Pt₂LaCaAs₂ (space group P3̄m1) by ML-DFT-r2SCAN => formation energy -1.32 eV atom⁻¹
Co alloyed with V (T = 650 K) by ML-DFT-r2SCAN => intergranular segregation free energy -0.18 eV
Ag₂MnMg₂Ge₄O₁₂ (space group P4₂/m) by ML-r2SCAN+U => electron effective mass 0.40 m0
GaMg₃Ca₄ (space group P4/mmm) by ML-DFT-r2SCAN => predicted energy gap 0.00 eV
film of MgO₂H₂(0001) on trigonal GeO₂(101̄0) by ML-r2SCAN+rVV10 with HSE06 band edges => valence band offset Ev(MgO₂H₂) − Ev(GeO₂) 0.97 eV
RuSi(100) deposited on NbAs(001) by ML-r2SCAN+rVV10 (remark: this method failed a lab check) => work of separation (WoS) 4.57 J/m²
6H-SiC(0001̄)/WIr₃ interface by ML-DFT-r2SCAN => energy per unit interface area 1.08 J/m²
Pnma SrZrO3(010) on Ima2 Sr2In2O5(100) by ML-r2SCAN+rVV10 with HSE06 band edges => valence band offset Ev(SrZrO₃) − Ev(Sr₂In₂O₅) -1.85 eV
Ti₃SiHg₂As₂Os (space group P6̄2m) by ML-r2SCAN+rVV10 => bulk modulus B 125 GPa
Pt₄Ni₃W₂ (space group C2/m) by ML-DFT-r2SCAN => formation energy -0.22 eV atom⁻¹
Sn₃CoMg₄P₁₆O₄₈ (space group P1) by ML-DFT-HSE06 => predicted energy gap 4.19 eV
InAlAs₂(001)/Zr₃Au interface by ML-DFT-r2SCAN => energy per unit interface area -0.36 J/m²
amorphous Ni72B17Hf11 by ML-DFT-r2SCAN (remark: a learned potential made the glass) => ρ 9.84 g/cm3
amorphous Si70La19Al11 oxynitride with 80% N by ML-DFT-r2SCAN (remark: a learned potential made the glass) => DC dielectric constant 12.5
Co2Si on SiGe(001) by ML-DFT-r2SCAN => energy per unit interface area 1.08 J/m²
F-43m SiC(110) on P42/mnm FeGa3(101) by ML-r2SCAN+rVV10 with HSE06 band edges => valence band offset Ev(SiC) − Ev(FeGa₃) -0.82 eV